Machine-learning estimates, not calculations

Formula; Functional; Remark; Work of separation [J/m^2]
Ti₃B₄(001) (Immm) covered by Co₂MnGa(110) (Fm3̄m); estimated r²SCAN+rVV10; -; 3.8
ThO₂(110) (Fm3̄m) covered by HfB₂(0001) (P6/mmm); estimated r²SCAN+rVV10; this method failed a lab check: work of separation; 1.43